compound, symmetry, case, functional, remark, result
cubic Co2MnSi(111) contact to hexagonal BN(0001), -, -, ML-r2SCAN+rVV10 with HSE06 band edges, this method failed a lab check, electron barrier 1.8 eV
BaPdS2, Cmcm, Y on Pd's site, ML-DD-RSH-CAM, further charges may be stable, transition level above valence band (+1/0) 1.5 eV
Ni5Ga3/BAs(001) interface, -, -, ML-r2SCAN with HSE06 band edges, this method failed a lab check, electron barrier 1.4 eV
tetragonal La5In3, I4/mcm, -, ML-DFT (r2SCAN), -, formation energy -0.5 eV/atom
cubic HoMg3Mn4O12, Im-3, -, ML-r2SCAN+U, -, plasma frequency 2.4 eV
orthorhombic CaPu4MgO10 (010) surface, Cmcm, -, ML-DFT (r2SCAN), -, surface energy 1.0 J/m2
hexagonal Mg2BN2F, P-6m2, -, ML-r2SCAN+rVV10, -, hole mass 1.7 m_e
tetragonal strontium orthostannate (Sr2SnO4), I4/mmm, La(Sr) center, ML-DD-RSH-CAM, further charges may be stable, transition level above valence band (+1/0) 6.0 eV
BaAu6Al4, P1, (010) surface, ML-DFT (r2SCAN), -, work function 3.9 eV
cubic AgIn3, Pm-3m, "silver diffusion via vacancies, path: the easiest", ML-r2SCAN on a learned potential's paths, -, migration barrier 0.5 eV
single-layer GaSe/ZrSiS, -, -, ML-r2SCAN+rVV10 with HSE06 band edges, this method failed a lab check, electron barrier 1.5 eV
orthorhombic AlTeBr, Pbca, -, ML-HSE06+D3, -, predicted band gap 3.7 eV
PbSn0.5Ti0.5O3/NaSbO3 heterojunction grown on CaSnO3(001), -, -, an ML model of a dielectric-dependent hybrid+SOC, this method failed a lab check, electron barrier from the first layer into the second -1.5 eV
tetragonal In3Ge12Te15Se13, I-4, -, ML-DFT (r2SCAN), -, shear modulus 8 GPa
rock-salt MgO(100) covered by trigonal SnS2(0001), -, -, ML-r2SCAN+rVV10 with HSE06 band edges, -, valence offset (film less substrate) -0.7 eV
rhombohedral Ba3Ir4O14, R-3m, "Va(O)^0 center, O-rich", ML-DFT (r2SCAN), -, formation energy 0.6 eV